Properties predicted by machine learning for possibly hypothetical materials (not first-principles results):

NiCo2Ga2Zn9Ca (P21/m), Ca vacancy hopping, path: the easiest
functional: ML-r²SCAN on a learned potential's paths
migration barrier: 1.92 eV

Au3Sn4Al3La2 (Amm2)
functional: ML-r²SCAN
bulk modulus: 80 GPa

Mg4AsPO11 (R-3)
functional: ML-r²SCAN
electronic permittivity by r2SCAN: 2.96

Cu3NbTe2S2 (Cmm2)
functional: ML-r²SCAN+rVV10
mean lattice thermal conductivity with one isotope of each element at 300 K by the Boltzmann equation in r2SCAN: 5.8 W/(m K)

a-Ge0.63Al0.37O1.815
functional: ML-HSE06
remark: a learned potential made the glass
estimated gap with tail states: 4.72 eV

As7AlSi8O28 (P1)
functional: ML-r²SCAN
formation energy: -2.28 eV per atom

interface between ScNi2 and InGaP2 (001)
functional: ML-r²SCAN
interface energy: -0.41 J/m²

WYO4 (P21/c)
functional: ML-r²SCAN and HSE06
electronic permittivity: 5.33

PuB4P2I4Br3 (P-1)
functional: ML-HSE06
estimated band gap: 2.42 eV

interface between Nb3Ga2 and 4H-SiC (0001)
functional: ML-r²SCAN
interface energy: 2.22 J/m²

CuNi3Fe5Cr3O16 (Cm), (20-1) surface
functional: ML-r²SCAN
surface energy: 1.40 J/m²

GaZn2Y2 (Cmmm)
functional: ML-r²SCAN
resistivity at 300 K: 41.1 μΩ cm

a-Ga0.09Si0.06Te0.56Se0.29
functional: ML-r²SCAN+D3
remark: a learned potential made the glass
estimated gap without tail states: 1.05 eV

single-layer arsenene on a Cr (100) electrode
functional: ML-r²SCAN+rVV10 with HSE06 band edges
remark: this method failed a lab check
electron barrier: 1.20 eV

BaMn2O9P2 (C2), Ba vacancy hopping, ion charge: 2, path: the easiest
functional: ML-HSE06 on a learned potential's paths
migration barrier: 1.83 eV

amorphous Si86Mo14 oxynitride with 36% N
functional: ML-r²SCAN
remark: a learned potential made the glass
formation energy: -2.10 eV/atom

Sc4Ba3O9 (R-3m), Zr_Sc
functional: ML-HSE06
remark: further charges may be stable
transition level above valence band (+1/0): 4.40 eV

BeDy2Ge2 (P4/mbm)
functional: ML-r²SCAN
resistivity at 300 K: 39.0 μΩ cm

K2Mg2S(01-15) surface (R-3m)
functional: ML-r²SCAN+rVV10
surface energy: 0.29 J/m²

BeLa2SrO5(210) surface (Pna21)
functional: an ML model of the study of adsorption in HSE06 (starting from r²SCAN's structures)
adsorption energy of OH by HSE06: 0.60 eV

Au3Cd–a-Al2O3 interface
functional: ML-r²SCAN
remark: a learned potential made the glass; this method failed a lab check
effective work function: 4.48 eV

CrNb on amorphous HfO2 with 2 O/nm² between them
functional: ML-r²SCAN
remark: a learned potential made the glass
unrelaxed work of separation: 3.14 J/m²

K3Sn(OH)S3·H2O (P-1), Co on Sn's site
functional: ML-HSE06
remark: further charges may be stable
transition level above valence band (+1/0): 0.20 eV

PbS2 (lead(IV) sulfide) (I4/mcm), H_i
functional: ML-r²SCAN
remark: further charges may be stable
transition level above valence band (+1/0): 0.48 eV